Neural-network predictions for materials that may not exist

Crystal	Functional	Remark	VBO (first layer relative to the second layer) [eV]
PbSnO3–KxNa1−xTaO3 (x = 0.5) heterointerface grown on SrSnO3(001)	an ML model of a dielectric-dependent hybrid+SOC	this method failed a lab check	0.55